Approximate values: calculated results with some random noise added.

Using approximate r2SCAN meta-GGA, we find that the energy of segregation to the interface from within AlAs for Se in place of As at the interface of AlAs on GaAs(001) (0.78×10¹⁴ per cm²) is 0.13 eV.
In this work, the segregation energy relative to bulk silicon for Zn incorporated on Ge or Si sites at the boundary between the Si0.75Ge0.25 layer and the underlying Si(110) (1.19 × 10¹⁴ atoms per square centimeter) (remark: the alloy is an ordered stand-in) at the approximate HSE06 hybrid DFT level is about -0.36 eV.
For Sn substituting for Ge or Si at the interface of Ge grown on Si0.25Ge0.75(001) (1.59 × 10¹⁴ atoms per square centimeter) (remark: the alloy is an ordered stand-in), the segregation energy relative to bulk germanium at the approximate HSE06 hybrid DFT level of theory is about 0.00 eV.
Result for GaAs on Ge(001) with Be incorporated on Ge sites at the interface (1.55 × 10¹⁴ atoms per square centimeter), approximate r2SCAN meta-GGA level, segregation energy relative to bulk germanium: about -0.6 eV.
The approximate r2SCAN meta-GGA functional places the segregation energy relative to bulk silicon for S in place of Ge or Si at the interface of Si0.75Ge0.25 on Si(110) (0.6×10¹⁴ per cm²) (remark: the alloy is an ordered stand-in) at -0.1 eV.
Based on approximate HSE06 hybrid DFT, the segregation energy relative to bulk silicon for Pb in place of Si at the interface of GaP on Si(001) (1.69×10¹⁴ per cm²) is estimated at about -0.08 eV.
Note that the approximate HSE06 hybrid DFT energy of segregation to the interface from within InP for Te in place of As or P at the interface of In0.5Ga0.5As on InP(001) (1.43×10¹⁴ per cm²) is about -0.12 eV.
For reference, the approximate r2SCAN meta-GGA segregation energy relative to bulk germanium for GaAs on Ge(001) with B incorporated on Ge sites at the interface (0.78 × 10¹⁴ atoms per square centimeter) is about 0.00 eV.
Checked the approximate r2SCAN meta-GGA energy of segregation to the interface from within GaN for Ga- or In-site Fe at the In0.25Ga0.75N-on-GaN(0001) interface (2.85 × 10¹⁴ atoms per square centimeter) (remark: a nearly equal site gives another shift) and got -0.04 eV.
Modelling Te incorporated on Ge or Si sites at the boundary between the Si0.75Ge0.25 layer and the underlying Si(001) (1.69 × 10¹⁴ atoms per square centimeter) (remark: the alloy is an ordered stand-in) with approximate HSE06 hybrid DFT, one finds that the energy of segregation to the interface from within Si0.75Ge0.25 is 0.1 eV.
Entry for In in place of Ge or Si at the interface of Ge on Si(001) (0.84×10¹⁴ per cm²): approximate r2SCAN meta-GGA segregation energy relative to bulk silicon = -0.46 eV.
This section concerns S in place of Ge or Si at the interface of Si on Si0.75Ge0.25(001) (0.83×10¹⁴ per cm²) (remark: the alloy is an ordered stand-in), whose segregation energy relative to bulk silicon in approximate r2SCAN meta-GGA is -0.05 eV.
The approximate r2SCAN meta-GGA prediction for the energy of segregation to the interface from within Al0.25Ga0.75As of N_As at the Al0.25Ga0.75As/GaAs(001) interface (0.78 × 10¹⁴ atoms per square centimeter) is -0.03 eV.
